Neural-network predictions for materials that may not exist (not simulated directly).

[ML-r2SCAN with HSE06 band edges] samarium vanadate (P2_1/c), Sm-site Co, in the growth that favours it most (remark: further charges may be stable): ΔE_f(q = +2) with the Fermi energy at the VBM = 0.11 eV
[ML-r2SCAN+rVV10 with HSE06 band edges] GaSiS₃ (P3̄1m, No. 162), Vac(S), defect formation energy minimized over growth conditions (remark: further charges may be stable): ΔE_f(q = +2) with the Fermi energy at the VBM = -0.35 eV
[ML-r2SCAN with HSE06 band edges] MgMnV(BO3)2 (Pnn2), interstitial O, in the growth that favours it most (remark: further charges may be stable): ΔE_f(q = +2) with the Fermi energy at the VBM = 2.72 eV
[ML-r2SCAN with HSE06 band edges] AgSnSbSe₃ (P2₁/m, No. 11), Se(Sb), defect formation energy minimized over growth conditions (remark: further charges may be stable): ΔE_f(q = +2) with the Fermi energy at the VBM = 1.26 eV
[ML-r2SCAN with HSE06 band edges] Al₅C₃As (P6₃/mmc, No. 194), Vac(C), defect formation energy minimized over growth conditions (remark: further charges may be stable): ΔE_f(q = +2) with the Fermi energy at the VBM = -0.49 eV
[ML-r2SCAN+rVV10 with HSE06 band edges] AgCuIn₂S₄ (Pc, No. 7), Agᵢ, defect formation energy minimized over growth conditions (remark: further charges may be stable): ΔE_f(q = +2) with the Fermi energy at the VBM = 0.72 eV
[ML-r2SCAN+rVV10 with HSE06 band edges] Mg₅Be₆Zn₃Te₁₄ (Pmn2₁, No. 31), Te(Zn), defect formation energy minimized over growth conditions (remark: further charges may be stable): ΔE_f(q = +2) with the Fermi energy at the VBM = 1.02 eV
[ML-r2SCAN with HSE06 band edges] CuZn₂InSe₄ (I4̄2m, No. 121), Vac(In), defect formation energy minimized over growth conditions (remark: further charges may be stable): ΔE_f(q = +2) with the Fermi energy at the VBM = 2.15 eV
[ML-r2SCAN with HSE06 band edges] LuTaO₂(SeO₃)₂ (P2₁/c, No. 14), Sb(O), defect formation energy minimized over growth conditions (remark: further charges may be stable): ΔE_f(q = +2) with the Fermi energy at the VBM = 0.60 eV
[ML-r2SCAN with HSE06 band edges] Zn3SeS2 (Cc), interstitial Se, in the growth that favours it most (remark: further charges may be stable): ΔE_f(q = +2) with the Fermi energy at the VBM = 1.91 eV
[ML-r2SCAN with HSE06 band edges] barium monoselenide (P6₃mc, No. 186), S(Se), defect formation energy minimized over growth conditions (remark: further charges may be stable): ΔE_f(q = +2) with the Fermi energy at the VBM = 0.22 eV
[ML-r2SCAN with HSE06 band edges] dysprosium borate (R-3c), B-on-Dy antisite defect, in the growth that favours it most (remark: further charges may be stable): ΔE_f(q = +2) with the Fermi energy at the VBM = 1.36 eV